Rough figures, taken from calculations and perturbed at random

α-quartz SiO2, nearest-neighbor pair of interstitial O and a Ge_Si substitution
functional: approximate HSE06
(-1/-2) level measured from the valence band maximum: 4.28 eV